Surrogate-model predictions

Compound  Symmetry  Case  Functional  Remark  Result
4H-SiC  -  first-neighbour pair formed by the F_C substitutional defect and Al substituting for Si  ML-estimated HSE06  -  binding energy (positive if they attract) (between neutral defects) 4.09 eV
rhombohedral LaAlO3  -  complex of a Cu atom occupying an Al site and an In atom occupying an Al site  ML-HSE06  shallow levels aren't counted  thermodynamic charge transition level (0/-1) from the valence band 1.17 eV
diamond  -  Ca replacing a C atom next to Sn replacing a C atom  estimated HSE06  -  binding energy evaluated at mid-gap 4.4 eV
tetragonal SrTiO3  I4/mcm  substitutional Mg on the Ti sublattice next to a Li interstitial  ML-predicted HSE06  -  binding energy evaluated at the conduction band's bottom 0.14 eV
monoclinic HfO2  -  Si on O's site next to interstitial Co  ML-estimated HSE06  shallow levels aren't counted  transition level for +7/+6 relative to the VBM 1.62 eV
zinc-blende GaAs  F-43m  Mg on the Ga sublattice with one Mo atom in place of a host Ga atom as its nearest neighbour  ML-predicted HSE06  -  neutral complex dissociation energy 1.1 eV
c-BAs  -  nearest-neighbor pair of a P atom occupying an As site and As on the B site  ML-HSE06  -  binding energy with pair and constituents neutral 0.56 eV
cuprite Cu2O  -  Ni_i interstitial beside a strontium atom occupying a copper site  surrogate HSE06  -  binding energy (positive if they attract) (Sr_Cu(-1) + Ni_i(0) → Sr_Cu–Ni_i(-1)) 0.35 eV
SnO2  -  vacancy-assisted As on O sites (with V_O) carrying total charge +1, rutile  surrogate HSE06  -  migration barrier 2.59 eV
silicon  -  Ni interstitial immediately neighbouring an interstitial C atom  ML-predicted HSE06  shallow levels aren't counted  location of ε(0/-1) above the valence band edge 0.98 eV
monoclinic Ga2O3  -  first-neighbour pair formed by the N-on-O substitution and one Cr atom in an interstitial position  ML-estimated HSE06  -  pair binding energy (N_O(-1) + Cr_i(+2) → N_O–Cr_i(+1)) 1.51 eV
fluorite CaF2  -  Co(i)(+3)  ML-r2SCAN  -  long-range migration barrier 2.48 eV
zinc-blende GaSb  -  1NN complex of the Y-on-Ga substitution with Ag at a site normally held by Ga  estimated HSE06  -  binding energy (positive if they attract) (Fermi level at the conduction band's bottom) 0 eV
Si2N2O  Cmc21  Ge on Si's site next to N on O's site  ML-predicted HSE06  -  binding energy of the -3 complex -1.01 eV
wurtzite ZnO  P63mc  B occupying one Zn site paired with Ni at an interstitial site at nearest-neighbour distance  ML-predicted HSE06  -  stabilization energy of the pair in B_Zn(+1) + Ni_i(0) → B_Zn–Ni_i(+1) 0.61 eV
ceria (CeO2)  Fm-3m  first-neighbour pair formed by Be substituting for Ce and a single La atom replacing Ce  ML-HSE06  -  stabilization energy of the pair in Be_Ce(0) + La_Ce(-1) → Be_Ce–La_Ce(-1) 0.8 eV
m-ZrO2  -  Nb on Zr's site next to interstitial Cr  estimated HSE06  shallow levels aren't counted  +3/+2 level, VBM-referenced 2.58 eV
bixbyite Sc2O3  -  F interstitial [-1]  estimated r2SCAN  -  migration barrier 1.68 eV
2H-MoS2  P63/mmc  Ge_Mo substitution next to tantalum at a molybdenum site  ML-estimated HSE06  -  complex binding energy, Ge_Mo(-2) + Ta_Mo(-1) → Ge_Mo–Ta_Mo(-3) -0.87 eV
rhombohedral LiTaO3  -  W_i^+4  estimated HSE06  -  activation energy for migration 3 eV
NiSi2  -  H_Si–V_Si pair, fluorite-type  ML-estimated r2SCAN  -  activation energy for migration 1.46 eV
anatase TiO2  -  lanthanum in place of one titanium atom beside boron substituting for titanium  estimated HSE06  -  binding energy (positive if they attract) (B_Ti(-1) + La_Ti(-1) → B_Ti–La_Ti(-2)) 0.53 eV
diamond-cubic Ge  -  interstitial H next to an extra, interstitial Li atom  surrogate HSE06  -  neutral binding energy 1.44 eV
hafnon, HfSiO4  -  Re atom occupying a Si site beside Ni on the Si site  ML-estimated HSE06  -  complex binding energy, Ni_Si(-2) + Re_Si(0) → Ni_Si–Re_Si(-2) 0.35 eV